ML estimates for materials that may not exist (not first-principles results).

compound, space group, functional, F_vib(100 K) [meV atom⁻¹]
Li₂Sr₃CuAs₃, Cmcm, ML-r²SCAN+rVV10, 26.5
CdP₄Pb₃Se₁₂, R3̄, ML-r²SCAN+rVV10, 21.2
TaMo7Pt8, C2/c, ML-DFT-r2SCAN, 24.7
Ba₃Ca₃(BO₃)₄, P6₃mc, ML-DFT-r2SCAN, 82.6
MnGe₂TeSe₃, Fmm2, ML-r²SCAN+rVV10, 16.3
KHoS₂, Pmmm, ML-r²SCAN+rVV10, 27.9
Ca2ScHfO6, P21/c, ML-DFT-r2SCAN, 53.2
Co2Ag(PO4)2, C2/m, ML-DFT-r2SCAN, 81.9
CaTi2O5, Cmcm, ML-DFT-r2SCAN, 68.0
HgBe₃O₄, I4̄m2, ML-DFT-r2SCAN, 89.0
RaTcF₆, R3̄m, ML-DFT-r2SCAN, 44.2
Li₆Sn₂GeF₁₈, P1̄, ML-DFT-r2SCAN, 57.1
CeVO₄F, C2/m, ML-DFT-r2SCAN, 61.5
Ca₂GaRuO₆, P2₁/c, ML-DFT-r2SCAN, 63.4
Mg3SrNb2O9, P63/m, ML-DFT-r2SCAN, 67.7
ScPtGa₂, Cmcm, ML-DFT-r2SCAN, 24.3
Na5Sc5C4N4F2, P63/mmc, ML-DFT-r2SCAN, 64.4
PbAs₂O₆, P3̄1m, ML-DFT-r2SCAN, 73.5
TlLi₂AsO₄, P2₁, ML-DFT-r2SCAN, 64.3
Ca₁₅Rh(O₂)₁₆, I4/mmm, ML-DFT-r2SCAN, 60.7
FeNiGe, P3m1, ML-DFT-r2SCAN, 29.9
YInO3, R3c, ML-DFT-r2SCAN, 56.5
Sr₃In₅Po₃, P4/mmm, ML-DFT-r2SCAN, 0.0
Ca₃Zn₂Cu₅Ge₅P₁₀, Cc, ML-DFT-r2SCAN, 34.4